* YPb2 on AlN(0001): ML-r2SCAN meta-GGA interface energy 1.3 J/m²
* In4GaRh3 (P1, No. 1): ML-r2SCAN meta-GGA resistivity ρ at 300 K 40 μΩ cm
* a-TmO1.09N0.27 on a single-layer MoTe2 substrate: ML-r2SCAN with hybrid band edges (remark: a learned potential made the glass; this method failed a lab check; 4f levels left out) CBO (Tm1O1.09N0.27 minus MoTe2) 2.4 eV
* SrCuAs(11-20) with an IrGe(001) overlayer: ML-r2SCAN+rVV10 with HSE06 band edges (remark: this method failed a lab check) n-type Schottky barrier height 0.5 eV
* Y3Fe4Ge4 (C2/m, No. 12), diffusion of interstitial germanium, path: the easiest: ML-r2SCAN on a learned potential's paths migration energy 0.8 eV
* Ag6PtH2 (P-62m, No. 189): ML-r2SCAN meta-GGA bulk elastic modulus 116 GPa
* Ca5Si2N6 (C2/c, No. 15): an ML model of an optimally tuned hybrid estimated energy band gap 4.1 eV
* Ba3CrN4 (Pbca, No. 61): ML-r2SCAN meta-GGA isotopically pure average lattice thermal conductivity at 300 K (r2SCAN, BTE) 1.2 W/m-K
* (001) HfScZnN surface (Cmcm, No. 63): ML-r2SCAN meta-GGA work function φ 3.5 eV
* NbCu2Pt4 (C2/m, No. 12): ML-r2SCAN meta-GGA bulk elastic modulus 234 GPa
* amorphous La2O3-HfO2-SiO2 (molar ratio 22:41.5:36.6): ML-r2SCAN+rVV10 (remark: a learned potential made the glass) formation energy -3.5 eV per atom
* BeAl2O4(101) covered by V(110): ML-r2SCAN+rVV10 (remark: this method failed a lab check) W_sep 2.2 J/m²
* ScZrRhNi3 (R3m, No. 160): ML-r2SCAN meta-GGA Drude plasma frequency 2.9 eV
* β-Al0.75Ga1.25O3/β-Al1.5In0.5O3 on β-AlGaO3(010): an ML model of a dielectric-dependent hybrid + SOC (remark: this method failed a lab check) conduction band offset ΔE_c (positive if lower in β-Al0.75Ga1.25O3) -0.1 eV
* ScS(100)/KAgO(101) stack: ML-r2SCAN+rVV10 (remark: this method failed a lab check) W_sep 0.9 J/m²
* GeNbSe4 in bilayer form: ML-r2SCAN+rVV10 (remark: this method failed a lab check) work of separation W_sep 0.33 J/m²
* Sc(10-10)–single-layer WS2 interface: ML-r2SCAN+rVV10 unrelaxed separation energy per unit area 2.1 J/m²
* (211) LiBeSb surface (F-43m, No. 216): ML-r2SCAN meta-GGA surface formation energy 0.8 J/m²
* RhCuAl2 (Fm-3m), (111) surface: ML-r2SCAN+rVV10 surface formation energy 1.9 J/m²
* Sn2Sc2S5 (C2/m, No. 12): ML-r2SCAN meta-GGA ε_∞ 10
* CuInS2 (copper indium disulfide) (P-4m2, No. 115), Mg_S defect: ML-r2SCAN with HSE06 band edges (remark: further charges may be stable) (−1/0) charge transition level above the VBM 1.2 eV
* Fe2ZnMnO6 (R3c, No. 161): ML-r2SCAN+U m_h 2.7 m₀
* GaTi4F3 (P6_3/mmc, No. 194), neutral V_Ga defect, Ga-rich chemical potentials: ML-r2SCAN meta-GGA E_f 2.8 eV
* Al (Fm-3m), dilute Sn solute: ML-r2SCAN meta-GGA enthalpy of solution from the pure element 1.1 eV
* SnLaAuTe2Se (Cmcm, No. 63): ML-r2SCAN+rVV10 estimated energy band gap 0.6 eV
* La2Sn5/diamond(110): ML-r2SCAN meta-GGA interface energy 4.0 J/m²
* YAlO3 (yttrium monoaluminate) (Pc, No. 7), Al–Y antisite pair, charge: 0: ML-r2SCAN meta-GGA ΔE for site exchange of a nearby atom pair 3.9 eV
* C5H6AgClN2O4 (P-1): ML-r2SCAN+rVV10 bulk elastic modulus 22 GPa
* La8InAl7O24 (Pm-3m, No. 221): ML-r2SCAN meta-GGA electron effective mass m* 0.7 m₀
* NbCr2/AlGaN2(000-1): ML-r2SCAN with HSE06 band edges (remark: this method failed a lab check) n-type Schottky barrier height 1.5 eV
* (120) Y3AuO6 surface (P-1, No. 2): ML-r2SCAN meta-GGA ionisation energy 6.1 eV
* (0001) MgW2CN2 surface (R-3m, No. 166): an ML model of the study of adsorption in HSE06+D4 (starting from r2SCAN's structures) ΔE_ads(CO) at the HSE06-D4 level -1.8 eV